Properties predicted by machine learning (not simulated directly):

Formula, Symmetry, Theory, Remark, Result
InAs0.625P0.375/In0.5625Ga0.4375P on InAs0.3125P0.6875(110), -, ML-HSE06 with spin–orbit coupling, this method failed a lab check, band offset CBM(In0.5625Ga0.4375P) − CBM(InAs0.625P0.375) 0.15 eV
PbDy2Te4, Pnma, ML-r2SCAN+rVV10, -, effective mass (holes) 0.63 m₀